Machine-learning estimates, not calculations

According to surrogate r2SCAN+rVV10, a Na(110)/B-terminated MgB₂(10−14) (aluminium diboride structure) stack (remark: this method has passed no lab check, and failed one on pairs that react) has a separation work of 1.11 J/m^2.
At the surrogate r2SCAN+rVV10 level, the cubic ScNi₂(110)/orthorhombic Ag₂GeO₃(001) interface (remark: this method failed a lab check: work of separation) shows an ideal work of separation (W_sep) of 3.91 J/m^2.
At the surrogate r2SCAN+rVV10 level, the tetragonal IrO₂(101)/trigonal CaCd₂As₂(0001) interface (remark: this method failed a lab check: work of separation) shows an ideal work of separation (W_sep) of 1 J/m^2.
According to surrogate r2SCAN+rVV10, the tetragonal TiGa₃(112)/trigonal SiO₂(10-10) interface (remark: this method failed a lab check: work of separation) has an ideal work of separation (W_sep) of 2.67 J/m^2.
At the surrogate r2SCAN+rVV10 level, the tetragonal AgInS₂(101)/cubic RbCaF₃(110) interface shows an ideal work of separation (W_sep) of 0.87 J/m^2.
At the surrogate r2SCAN+rVV10 level, Fddd TiGe2(001) on P4/nmm Ta2Se(001) shows an ideal work of separation (W_sep) of 0.72 J/m^2.
According to surrogate r2SCAN+rVV10, Pm-3m HfRu(110) on Fm-3m ScB12(111) has an ideal work of separation (W_sep) of 5.34 J/m^2.
At the surrogate r2SCAN+rVV10 level, the cubic YZn(100)/monoclinic HfZrO₄(001) [ferroelectric hafnia (100)] interface (remark: this method failed a lab check: work of separation) shows an ideal work of separation (W_sep) of 3.04 J/m^2.
According to surrogate r2SCAN+rVV10, the hexagonal Mn₅Ge₃(10-10)/tetragonal ZrGeO₄(001) interface (remark: this method failed a lab check: work of separation) has an ideal work of separation (W_sep) of 1.06 J/m^2.
At the surrogate r2SCAN+rVV10 level, the orthorhombic W₂C(101)/tetragonal CoSn₂(100) interface shows an ideal work of separation (W_sep) of 2.9 J/m^2.
According to surrogate r2SCAN+rVV10, a Ba(110)/ZnF₂(110) (rutile structure) stack (remark: this method failed a lab check: a work of adhesion's change between two substrates) has a separation work of 2.3 J/m^2.
At the surrogate r2SCAN+rVV10 level, P3121 Te(10-10) on I41/amd HfSiO4(110) shows an ideal work of separation (W_sep) of 0.29 J/m^2.
At the surrogate r2SCAN+rVV10 level, the hexagonal Ti₂AlN(0001)/orthorhombic ZrSi(010) interface shows an ideal work of separation (W_sep) of 4.56 J/m^2.
According to surrogate r2SCAN+rVV10, the cubic Au(100)/tetragonal Cu₂ZnGeSe₄(001) interface (remark: this method failed a lab check: work of separation) has an ideal work of separation (W_sep) of 1.08 J/m^2.
According to surrogate r2SCAN+rVV10, P4/mbm Nb3Si2(110) on Pm-3m PrHg(111) has an ideal work of separation (W_sep) of 2.76 J/m^2.
According to surrogate r2SCAN+rVV10, P21/m PbTi3O7(100) on Pm-3m BaZrO3(110) has an ideal work of separation (W_sep) of 0.71 J/m^2.
At the surrogate r2SCAN+rVV10 level, the TiSi₂(111) [Fddd]/monoclinic ZrMo₂O₈(20-1) interface (remark: this method failed a lab check: work of separation) shows an ideal work of separation (W_sep) of 0.9 J/m^2.
At the surrogate r2SCAN+rVV10 level, the TiSi₂(010) [Cmcm]/cubic Cu₃TaSe₄(100) interface (remark: this method failed a lab check: work of separation) shows an ideal work of separation (W_sep) of 1.41 J/m^2.
According to surrogate r2SCAN+rVV10, Fm-3m TiC(100) on Fd-3m HfMo2(100) has an ideal work of separation (W_sep) of 3.31 J/m^2.
According to surrogate r2SCAN+rVV10, the hexagonal Hf(10-10)/tetragonal Sn(110) interface has an ideal work of separation (W_sep) of 2.82 J/m^2.
At the surrogate r2SCAN+rVV10 level, a Cu₃Au(111)/BaO-terminated BaSnO₃(001) (cubic perovskite structure) stack (remark: this method failed a lab check: a work of adhesion's change between two substrates) shows a separation work of 0.87 J/m^2.
At the surrogate r2SCAN+rVV10 level, a Ca(001)/TiC(110) (rock salt structure) stack (remark: this method has passed no lab check, and failed one on pairs that react) shows a separation work of 2.75 J/m^2.
According to surrogate r2SCAN+rVV10, the tetragonal Ba₃TiS₅(001)/tetragonal BiOF(001) interface has an ideal work of separation (W_sep) of 0.68 J/m^2.
According to surrogate r2SCAN+rVV10, the cubic Ta(100)/orthorhombic Ag₂GeO₃(001) interface (remark: this method failed a lab check: work of separation) has an ideal work of separation (W_sep) of 3.4 J/m^2.
According to surrogate r2SCAN+rVV10, the cubic NbO(110)/tetragonal Ta₂Ni(110) interface has an ideal work of separation (W_sep) of 4.05 J/m^2.
According to surrogate r2SCAN+rVV10, the tetragonal TaAs(001)/tetragonal Sr₂TiO₄(001) interface (remark: this method failed a lab check: work of separation) has an ideal work of separation (W_sep) of 1.42 J/m^2.
At the surrogate r2SCAN+rVV10 level, a Nb(110)/NbSi₂(0001) (C40 structure) stack (remark: this method has passed no lab check, and failed one on pairs that react) shows a separation work of 4.57 J/m^2.
According to surrogate r2SCAN+rVV10, the hexagonal Ti₃Se₄(10-10)/cubic YPt₃(110) interface has an ideal work of separation (W_sep) of 2.5 J/m^2.
According to surrogate r2SCAN+rVV10, Pm-3m Ti3AlN(110) on I-42m Cu2CdGeSe4(103) (remark: this method failed a lab check: work of separation) has an ideal work of separation (W_sep) of 3.43 J/m^2.
At the surrogate r2SCAN+rVV10 level, P42/mnm RuO2(100) on R-3m PtCoO2(0001) shows an ideal work of separation (W_sep) of 3.51 J/m^2.
According to surrogate r2SCAN+rVV10, the hexagonal Ru(10-10)/hexagonal InN(10-10) interface (remark: this method failed a lab check: work of separation) has an ideal work of separation (W_sep) of 2.81 J/m^2.
At the surrogate r2SCAN+rVV10 level, a Cu(111)/BaSO₄(100) (baryte structure) stack (remark: this method failed a lab check: a work of adhesion's change between two substrates) shows a separation work of 0.52 J/m^2.